ML-r²SCAN gives Y4VCoGe6Pt8 [P-3] a rms Fermi velocity of 2.9 ×10⁵ m/s.
ML-r²SCAN gives Ca2La4CuNi14 [Pnma] a rms Fermi velocity of 2.0 ×10⁵ m/s.
ML-r²SCAN gives Mn9Al3Te [P4/mmm] a rms Fermi velocity of 2.7 ×10⁵ m/s.
ML-r²SCAN predicts that CaZnIn2Al [I-4m2] has a rms Fermi velocity of 11 ×10⁵ m/s.